Surrogate-model predictions

We ran surrogate r2SCAN+rVV10 on Ti5Se4(100)/PbSe(110) (remark: this method failed a lab check: work of separation) and found that its separation work is 0.44 J m⁻².

When Pm-3m Sr3SnO(100) on R-3c IrF3(10-14) is calculated with surrogate r2SCAN+rVV10 (remark: this method failed a lab check: work of separation), the separation work is 3.64 J m⁻².

When SrAg5(0001)/Nb2AlC(0001) is calculated with surrogate r2SCAN+rVV10, the separation work is 3.11 J m⁻².

We ran surrogate r2SCAN+rVV10 on Ti9Se2(010)/AgYTe2(001) (remark: this method failed a lab check: work of separation) and found that its separation work is 1.03 J m⁻².

We ran surrogate r2SCAN+rVV10 on Ta2N(10-10)/Ba2ZnBi2(010) (remark: this method failed a lab check: work of separation) and found that its separation work is 1.82 J m⁻².

When AlF3(01-12)/CuBS2(101) is calculated with surrogate r2SCAN+rVV10, the separation work is 0.46 J m⁻².

We ran surrogate r2SCAN+rVV10 on P4/mbm Nb3B2(100) on I4/mcm Hf2Si(101) and found that its separation work is 4.16 J m⁻².

When PdCoO2(01-15)/Mg2PN3(100) is calculated with surrogate r2SCAN+rVV10 (remark: this method failed a lab check: work of separation), the separation work is 1.43 J m⁻².

We ran surrogate r2SCAN+rVV10 on Im-3m Mo(110) on Fm-3m PbS(100) (remark: this method failed a lab check: work of separation) and found that its separation work is 2.63 J m⁻².

We ran surrogate r2SCAN+rVV10 on V3Si(100)/CoAl(100) and found that its separation work is 5.84 J m⁻².

We ran surrogate r2SCAN+rVV10 on Be(0001)/V3Sb(111) and found that its separation work is 3.53 J m⁻².

We ran surrogate r2SCAN+rVV10 on I4/mmm PbF4(001) on R-3 CaPtF6(11-20) and found that its separation work is 0.55 J m⁻².